Calculated results with some random noise added

compound  symmetry  system  method  remark  result
HfSiO4  I41/amd  nearest-neighbor pair of a missing O atom and N at an O site  approximate HSE06  the host may rearrange around N_O–v_O(+6); N_O–v_O(+6) may not be converged  +6/+3 thermodynamic level (from VBM) -0.23 eV
monoclinic ZrO2  P21/c  Sc atom occupying a Zr site beside Nb at a Zr site  approximate HSE06  -  position of the +1/0 level above the VBM 0.35 eV
β-Ga2O3  -  C on O's site next to Ge on Ga's site  approximate HSE06  -  (+1/0) level measured from the valence band maximum 3.55 eV
Si-I  -  Ge_Si-Ni_i complex  approximate HSE06  Ge_Si–Ni_i(+1) is lower with its parts further apart; Ge_Si–Ni_i(0) is lower with its parts further apart  position of the +1/0 level above the VBM -0.23 eV
Hf0.5Zr0.5O2 in hafnia's polar orthorhombic form, with Hf and Zr in alternate (001) planes  -  1NN complex of a vacancy on the O sublattice with a vacancy on the O sublattice  approximate HSE06  -  thermodynamic 0/-2 level above the valence band 5.07 eV
alpha-quartz SiO2  P3221  nearest-neighbour configuration of Al occupying one Si site and a single Mg atom replacing Si  approximate HSE06  -  transition level above valence band (-1/-2) 2.71 eV
α-Al2O3  -  Ti at a site normally held by Al next to one Ca atom in place of a host Al atom  approximate HSE06  -  energy of the +2/+1 transition above the valence band top 0.13 eV
wurtzite GaN  -  Sn on the Ga sublattice in the first coordination shell of C on the N sublattice  approximate HSE06  -  energy of the +1/0 transition above the valence band top -0.2 eV
h-BN  P63/mmc  B on N's site next to Be on B's site  approximate HSE06  -  -1/-2 level relative to the VBM 4.64 eV
monoclinic HfO2  P21/c  substitutional F on the O site and Nb substituting for Hf side by side  approximate HSE06  -  transition level above valence band (+1/0) 4.23 eV
wurtzite AlN  -  Si-on-Al substitution and Ga occupying one Al site side by side  approximate HSE06  -  ε(+1/-1) referenced to the valence band edge 5.58 eV
InGaZnO4  P2/m  nearest-neighbour configuration of one N atom in place of a host O atom and Zn at a site normally held by Ga, an ordered alloy  approximate HSE06  -  transition level above valence band (-1/-2) 2.59 eV